According to ML-r2SCAN+U shifted to the HSE06 gap, CuNi3O4 (space group P4122, No. 91) has an efficiency of an ideal solar cell 0.5 μm thick by direct absorption of 4.0 %.
According to ML-r2SCAN shifted to the HSE06 gap, Hf5Te4S6 (space group C2/m, No. 12) has an efficiency of an ideal solar cell 0.5 μm thick by direct absorption of 15.4 %.
At the ML-r2SCAN+rVV10 shifted to the HSE06 gap level, Pt2Se3O6 (space group P-1) shows an efficiency of an ideal solar cell 0.5 μm thick by direct absorption of 7.1 %.
According to ML-r2SCAN shifted to the HSE06 gap, RbNbO3 (rubidium niobate) (space group Pm-3m, No. 221) has an efficiency of an ideal solar cell 0.5 μm thick by direct absorption of 1.2 %.
At the ML-r2SCAN+U shifted to the HSE06 gap level, Ba2CuWO6 (space group C2/m, No. 12) shows an efficiency of an ideal solar cell 0.5 μm thick by direct absorption of 0.5 %.
According to ML-r2SCAN+U shifted to the HSE06 gap, ZnMgNb(CrO4)3 (space group Cc, No. 9) has an efficiency of an ideal solar cell 0.5 μm thick by direct absorption of 15.7 %.
At the ML-r2SCAN+U shifted to the HSE06 gap level, Cs4RbNaFe2F12 (space group Fm-3m, No. 225) shows an efficiency of an ideal solar cell 0.5 μm thick by direct absorption of 0.0 %.
At the ML-r2SCAN+rVV10 shifted to the HSE06 gap level, C13H9BrO2 (space group P-1, No. 2) shows an efficiency of an ideal solar cell 0.5 μm thick by direct absorption of 0.9 %.
According to ML-r2SCAN+rVV10 shifted to the HSE06 gap, CaAl2Se4 (space group I422, No. 97) has an efficiency of an ideal solar cell 0.5 μm thick by direct absorption of 0.2 %.
At the ML-r2SCAN shifted to the HSE06 gap+SOC level, NaBiF4 (sodium bismuth fluoride) (space group I41/a, No. 88) shows an efficiency of an ideal solar cell 0.5 μm thick by direct absorption of 0.1 %.
At the ML-r2SCAN+rVV10 shifted to the HSE06 gap level, CsTlBaSe3 (space group P-1, No. 2) shows an efficiency of an ideal solar cell 0.5 μm thick by direct absorption of 19.4 %.
At the ML-r2SCAN+U shifted to the HSE06 gap level, K3LiMgCrF9 (space group P-1, No. 2) shows an efficiency of an ideal solar cell 0.5 μm thick by direct absorption of 0.0 %.
At the ML-r2SCAN+rVV10 shifted to the HSE06 gap level, Na3Sr2NpS6 (space group C2/m, No. 12) shows an efficiency of an ideal solar cell 0.5 μm thick by direct absorption of 17.6 %.
According to ML-r2SCAN shifted to the HSE06 gap, La3InO6 (space group P2/m) has an efficiency of an ideal solar cell 0.5 μm thick by direct absorption of 0.0 %.
At the ML-r2SCAN+rVV10 shifted to the HSE06 gap level, RbSbF6 (rubidium hexafluoroantimonate) (space group C2/m, No. 12) shows an efficiency of an ideal solar cell 0.5 μm thick by direct absorption of 0.0 %.
At the ML-r2SCAN+U shifted to the HSE06 gap level, TiV2O7 (space group R-3, No. 148) shows an efficiency of an ideal solar cell 0.5 μm thick by direct absorption of 1.3 %.
At the ML-r2SCAN+U shifted to the HSE06 gap level, CoBO3 (space group P-1) shows an efficiency of an ideal solar cell 0.5 μm thick by direct absorption of 4.7 %.
According to ML-r2SCAN shifted to the HSE06 gap, Li4HfTiO6 (space group C2, No. 5) has an efficiency of an ideal solar cell 0.5 μm thick by direct absorption of 0.0 %.
According to ML-r2SCAN+U shifted to the HSE06 gap, TlFeScF6 (space group P312, No. 149) has an efficiency of an ideal solar cell 0.5 μm thick by direct absorption of 0.0 %.
At the ML-r2SCAN+rVV10 shifted to the HSE06 gap level, AgTlZnTe2 (space group C2/m, No. 12) shows an efficiency of an ideal solar cell 0.5 μm thick by direct absorption of 25.5 %.
At the ML-r2SCAN+rVV10 shifted to the HSE06 gap level, Tl3LaS3 (space group P21/m, No. 11) shows an efficiency of an ideal solar cell 0.5 μm thick by direct absorption of 11.6 %.
At the ML-r2SCAN+U shifted to the HSE06 gap level, Li2Mg3RhO8 (space group P2/c, No. 13) shows an efficiency of an ideal solar cell 0.5 μm thick by direct absorption of 28.4 %.
At the ML-r2SCAN+rVV10 shifted to the HSE06 gap level, Cs3Rb4ScHg2S4 (space group P1, No. 1) shows an efficiency of an ideal solar cell 0.5 μm thick by direct absorption of 19.5 %.
According to ML-r2SCAN+rVV10 shifted to the HSE06 gap, Mg2I3Cl (space group Pmm2, No. 25) has an efficiency of an ideal solar cell 0.5 μm thick by direct absorption of 0.0 %.